{"formula": "C10H18N2O8Zn", "sg": "P21/c", "xc": "ML-r²SCAN", "ε(0)": 4.4}
{"formula": "ordered SnSe0.25Te0.75", "sg": "P-1", "case": "Te-on-Sn antisite, under the most favorable growth conditions for the defect", "xc": "ML-r2SCAN+rVV10 with HSE06 band edges", "remark": "further charges may be stable", "formation energy with the Fermi level at midgap [eV]": 1.2}
{"formula": "BaNdNi6As4Pd4", "sg": "Pmmm", "xc": "ML-r²SCAN", "resistivity ρ at 300 K [micro-ohm cm]": 44}
{"formula": "YIr2O6 (10-10) surface", "sg": "P321", "xc": "ML-RPBE", "Cl adsorption energy (RPBE) [eV]": -0.7}
{"formula": "Ba2Sn", "sg": "Pnma", "case": "Al replacing Sn", "xc": "ML-DD-RSH-CAM", "remark": "further charges may be stable", "acceptor ionization energy (−/0) [eV]": 0.2}
{"formula": "zinc monoantimonide (ZnSb)", "sg": "Pnma", "case": "(101) facet", "xc": "ML-GGA-PBEsol", "surface energy σ [J/m^2]": 0.4}
{"formula": "a-SiGaZnOx (Si:Ga:Zn = 72:20:8)", "xc": "ML-r²SCAN", "remark": "a learned potential made the glass", "static k value": 5.1}
{"formula": "Ti6NbHg2N5", "sg": "I4/mmm", "xc": "ML-r²SCAN", "enthalpy of formation [eV/atom]": -1.4}
{"formula": "Ti2Co4SnTe5S4", "sg": "P2/m", "xc": "ML-r²SCAN", "estimated energy band gap [eV]": 0.0}
{"formula": "HfN (100)/WS2 monolayer junction", "xc": "ML-r2SCAN+rVV10", "unrelaxed interfacial cleavage energy [J/m^2]": 1.3}
{"formula": "LiCaBrCl2", "sg": "P21/m", "xc": "ML-r2SCAN+rVV10", "conduction-band effective mass [mₑ]": 0.9}
{"formula": "Ho2(SO4)3", "sg": "P2/c", "xc": "ML-r2SCAN+rVV10", "conduction-band effective mass [mₑ]": 2.2}
{"formula": "amorphous Ir71Ga29 oxide", "xc": "ML-r²SCAN", "remark": "a learned potential made the glass", "static k value": 13}
{"formula": "Pbca HfO2(010) on Pmc21 AlInN2(100) [wurtzite (11-20)]", "xc": "ML-r2SCAN+rVV10 with HSE06 band edges", "valence band offset of the film with respect to the substrate [eV]": -1.7}
{"formula": "Ag2Sb3Se", "sg": "I-42m", "xc": "ML-HSE", "estimated energy band gap [eV]": 0.0}
{"formula": "solid solution of barium in tantalum at a temperature of 600 K", "xc": "ML-r²SCAN", "Gibbs energy of GB segregation [eV]": -1.7}